Estimated by a model fitted to DFT

The Cr$_\text{i}$–B$_\text{Ti}$ center in anatase (titanium dioxide) was studied in ML-estimated HSE06 hybrid DFT, where its binding energy (positive if they attract) (between neutral defects) equals 3.69 eV.
The N$_\text{i}$–Cu$_\text{i}$ center in m-hafnium oxide was studied in ML-estimated HSE06 hybrid DFT, where its binding energy (positive if they attract) (between neutral defects) equals 3.28 eV.
Within ML-estimated HSE06 hybrid DFT, Mn on Ga's site next to Zn on Ga's site in wurtzite GaN (P63mc) is found to have a binding energy (positive if they attract) (between neutral defects) of 1.19 eV.
Within ML-estimated HSE06 hybrid DFT, B on Ga's site next to Ta on Ga's site in zinc-blende GaAs (F-43m) is found to have a binding energy (positive if they attract) (Fermi level at the valence band's top) of -0.04 eV.
Within ML-predicted HSE06 hybrid DFT, the Li$_\text{i}$–Cd$_\text{Ga}$ center in beta-gallium oxide is found to have a binding energy (positive if they attract) (Cd_Ga(-1) + Li_i(+1) → Cd_Ga–Li_i(0)) of 0.63 eV.
Y on Al's site next to interstitial C in alpha-Al2O3 (R-3c) was studied in ML-HSE06 hybrid DFT, where its binding energy (positive if they attract) (Y_Al(0) + C_i(+1) → Y_Al–C_i(+1)) equals 0.35 eV.
The F$_\text{C}$–Cl$_\text{Si}$ center in 4H-silicon carbide (P6$_3$mc) was studied in ML-estimated HSE06 hybrid DFT, where its binding energy (positive if they attract) (Cl_Si(+2) + F_C(+2) → Cl_Si–F_C(+4)) equals 0.82 eV.
The Y$_\text{B}$–Fe$_\text{B}$ center in hexagonal boron nitride was studied in surrogate HSE06 hybrid DFT, where its binding energy (positive if they attract) (between neutral defects) equals 0.53 eV.